# ML estimates for materials that may not exist (not calculations)

When Pt(111) on Ti-ended Ti3AlC2(0001) (312 MAX structure) is calculated with ML-r2SCAN+rVV10 (remark: this method failed a lab check), the work of separation W_sep is 6.12 J/m^2. When S and Te on each other's sites in Zn4Te3S in P-43m (charge: 0) is calculated with ML-DFT-r2SCAN, the swap energy ΔE_swap for two nearby atoms is -0.15 eV.